About these data: all values are estimated by a machine-learned model of the named method and are neither calculated nor measured. Some random noise has been added.

The entry for the S_Ge–H_i complex in zinc-blende SiGe (an ordered alloy) records the ML-HSE06 binding energy for neutral pair from neutral constituents (energy cost of separating the pair) as 1.6 eV.
For the work of adhesion (energy per area to part the interface into relaxed surfaces, leaving the impurity where the energy is lower) of the Pd(001)/Y₂O₃(110) interface with 13.9 atoms/nm² of Ti (remark: not checked against measurements), ML-r2SCAN yields about 2.4 J/m^2.
When Cu(111) on Ta-terminated Ta₂N(0001) with 6.9 Cl atoms per square nanometre between them (remark: this method has passed no lab check, and failed one on pairs that react) is treated with ML-r2SCAN+rVV10, the work of adhesion (energy per area to part the interface into relaxed surfaces, leaving the impurity where the energy is lower) is 0.37 J/m^2.
[ML-HSE06] The pair binding energy for neutral pair from neutral constituents (energy cost of separating the pair) for a substitutional Na atom neighboring an interstitial Ni atom in germanium (Ge) is about 3.0 eV.
The ML-HSE06 result for the complex binding energy for neutral defects (> 0 is attractive) of Au on Ce's site next to Pd on Ce's site in ceria (CeO2) is about -0.4 eV.
If ML-r2SCAN+rVV10 is used for the Pt(111)/CaF₂(111) interface after the addition of a sheet density of 1.3e15 C atoms per cm² (remark: this method failed a lab check: a work of adhesion's change between two substrates), the resulting impurity-modified work of separation is about 0.2 J/m^2.
We consider the Os(0001)/ReB₂(11-20) interface with 13.4 atoms/nm² of Cl (remark: not checked against measurements), for which the ML-r2SCAN impurity-modified work of separation is 1.8 J/m^2.
We consider B at an interstitial site at the interface between a-TiO₂ and Ge(001) (remark: an idealized interface; a learned potential made the glass), for which the ML-r2SCAN solute segregation energy (energy with the dopant at its preferred interface site less that with it in the semiconductor) is -5.2 eV.
ML-HSE06 binding energy (positive if they attract) (between neutral defects) for a magnesium–bismuth defect pair (Mg_{Ga}–Bi_{N}) in Ga1 N1: about 1.3 eV.
The short answer is that the ML-HSE06 association energy for neutral defects (energy cost of separating the pair) for the tungsten interstitial paired with a cadmium substitutional (W_i–Cd_Si) in diamond cubic Si is about 1.80 eV.
